Predictions of a model fitted to DFT for known or invented materials.

crystal	symmetry	functional	formation energy [eV per atom]
Cd1 Ge4 Mg3 Se1 Te7	P3m1	ML-r2SCAN+rVV10	-0.48
Ho2SiBr2	R-3m	ML-r2SCAN+D4	-1.62
magnesium gold gallium oxide (Mg<sub>7</sub>AuGa<sub>8</sub>O<sub>16</sub>)	C2/m	ML-r2SCANh	-2.27
TeO4	I-43m	ML-GGA-PBEsol	-0.43
scandium hafnium titanium nitride (ScHf<sub>8</sub>TiN<sub>12</sub>)	P4/nmm	ML-r²SCAN	-1.91
Ti-Nb-Cu-Ir compound TiNbCu<sub>3</sub>Ir<sub>3</sub>	Amm2	ML-r²SCAN	-0.44
Al3 Cu4 Mg2 Sr12 Zn6	Cm	ML-r²SCAN	-0.15
Cu2 Ge1 Mn1 Se2 Te2	C2	ML-r2SCAN+rVV10	-0.31